# Values estimated by a neural network for possibly hypothetical materials

Calculations on K4SrTa2O8 in R3c, No. 161 with ML-hybrid DFT (HSE06) (remark: without LO-TO splitting) yield a highest zone-center phonon frequency of 890 cm-1.
Calculations on BeAl2SiO6 in I41/amd, No. 141 with ML-DFT (r2SCAN) (remark: without LO-TO splitting) yield a highest zone-center phonon frequency of 1037 cm-1.